Rb3Sc3PaTe8 [R-3m] by ML-HSE06 → predicted band gap 1.6 eV
AuS (gold monosulfide) [C2/c, no. 15], (001) slab by ML-r2SCAN → surface energy 0.2 J/m2
Ag2CdZn(103) slab [P4/mmm, no. 123] by ML-r²SCAN+rVV10 → work function 4.4 eV
RuAl(110) deposited on Nb2O5(100) by ML-r²SCAN+rVV10 with HSE06 band edges → electron barrier 0.6 eV
Si–Al0.25Ga0.75As0.75Sb0.25 heterointerface on GaAs(001) by ML-HSE06 + SOC (remark: this method failed a lab check) → hole barrier from the first layer into the second -0.4 eV
Al2SSi [P-3m1, no. 164] by ML-r²SCAN+rVV10 → bulk modulus 40 GPa
Ir(110) contact to WSSe monolayer (Se side down) by ML-r²SCAN+rVV10 with HSE06 band edges (remark: this method failed a lab check) → electron barrier 1.1 eV
F5H6Mg3N3Sr [C2, no. 5] by ML-r2SCAN → bulk modulus 48 GPa
amorphous Mo73Zn27 oxide by ML-r2SCAN (remark: a learned potential made the glass) → static dielectric constant 12
CaCd7Hg8O16 [C2/m, no. 12] by ML-PBEsol → shear modulus 17 GPa
NiSi2(110) contact to PtS2 monolayer by ML-r²SCAN+rVV10 with HSE06 band edges (remark: this method failed a lab check) → electron barrier 0.9 eV
InNi3 [Pmmn, no. 59], interchange of one Ni atom and one In atom, charge: 0 by ML-r2SCAN → energy to exchange two nearby atoms 0.8 eV
Na2Pd3Tl [R-3m, no. 166] by ML-r2SCAN → shear modulus 30 GPa
amorphous Ca40Al37Zr23 oxide by ML-r²SCAN+rVV10 (remark: a learned potential made the glass) → Young's modulus 101 GPa
YGa3Te6 [Pmn21], (010) surface by ML-r2SCAN → ionization potential 5.4 eV
BaO7Te2 [P-1, no. 2] by ML-r2SCAN (remark: without LO-TO splitting) → highest zone-center phonon 804 cm-1
Bi7Ca8CrO21 [P-1, no. 2] by ML-r2SCAN → bulk modulus 64 GPa
HgZrCl6 [P21] by ML-r2SCAN → hole mass 4 m_e
Au3Fe3LaSr5 [P1, no. 1] by ML-r2SCAN → plasma frequency 1.5 eV
C11H15N3O3 [P2_1, no. 4] by ML-r²SCAN+rVV10 → hole mass 10 m_e
tetragonal YB4(100)/tetragonal CuGaSe2(110) Schottky contact, coincidence cell 2 by ML-r²SCAN+rVV10 with HSE06 band edges (remark: this method failed a lab check) → electron barrier 0.4 eV
Au(111) deposited on LaScO3(001) by ML-r²SCAN+rVV10 with HSE06 band edges → electron barrier 3.3 eV
Al3CaLiN4(100) slab [I4_1/a, no. 88] by ML-r²SCAN+rVV10 → ionization potential 3.0 eV
I impurity in Ni at T = 600 K by ML-r2SCAN → free energy of segregation to grain boundaries -1.3 eV